{"formula": "Ir₄La₂RhZn₃", "sg": "#2", "xc": "ML-r²SCAN", "plasmonic quality −ε1/ε2 at 633 nm": 0.14}
{"formula": "AlHf₅Ni₄", "sg": "#83", "xc": "ML-r²SCAN", "plasmonic quality −ε1/ε2 at 633 nm": 0.08}
{"formula": "Ca₂Co₄CuGa₃", "sg": "#115", "xc": "ML-r²SCAN", "plasmonic quality −ε1/ε2 at 633 nm": 0.33}
{"formula": "AuRu₂S₄Te₄Zr", "sg": "#160", "xc": "ML-r²SCAN", "plasmonic quality −ε1/ε2 at 633 nm": 0.02}
{"formula": "BaPd₆", "sg": "#148", "xc": "ML-r²SCAN", "plasmonic quality −ε1/ε2 at 633 nm": 0.25}
{"formula": "312 MAX phase C₂Hf₃Sn", "xc": "ML-r²SCAN", "plasmonic quality −ε1/ε2 at 633 nm": 0.01}
{"formula": "TiPd5Zn4", "sg": "P4/mmm", "xc": "ML-r²SCAN", "plasmonic quality −ε1/ε2 at 633 nm": 0.59}
{"formula": "InLa₅Pt₂", "sg": "#140", "xc": "ML-r²SCAN", "plasmonic quality −ε1/ε2 at 633 nm": 0.51}
{"formula": "MnSi₂WY", "sg": "#119", "xc": "ML-r²SCAN", "plasmonic quality −ε1/ε2 at 633 nm": 0.00}
{"formula": "Cr₇La₇Pt₃₂Sc₁₆VY", "sg": "#6", "xc": "ML-r²SCAN", "plasmonic quality −ε1/ε2 at 633 nm": 0.11}
{"formula": "Au₄CuIn₂La", "sg": "#166", "xc": "ML-r²SCAN", "plasmonic quality −ε1/ε2 at 633 nm": 0.57}
{"formula": "CaGa2Si2", "sg": "P-3m1", "xc": "ML-r²SCAN", "plasmonic quality −ε1/ε2 at 633 nm": 0.03}
{"formula": "GeRu7O16", "sg": "Immm", "xc": "ML-r²SCAN", "plasmonic quality −ε1/ε2 at 633 nm": 0.08}
{"formula": "Ga₉Na₂Ni₂Sn₂Y", "sg": "#166", "xc": "ML-r²SCAN", "plasmonic quality −ε1/ε2 at 633 nm": 0.26}
{"formula": "LaPd₄Sr₂Zr₃", "sg": "#8", "xc": "ML-r²SCAN", "plasmonic quality −ε1/ε2 at 633 nm": 0.15}
{"formula": "In5YSe6", "sg": "C2/m", "xc": "ML-r2SCAN+rVV10", "plasmonic quality −ε1/ε2 at 633 nm": 0.00}